Machine-learning estimates, not calculations

With estimated r²SCAN+rVV10, we obtain for Im-3m Cr(100) on Fm-3m MgS(100) (remark: this method failed a lab check: work of separation) a work of separation per unit area of 1.07 J/m^2.
With estimated r²SCAN+rVV10, we obtain for Pm-3m SmRh(100) on Fm-3m Al(100) a work of separation per unit area of 4.23 J/m^2.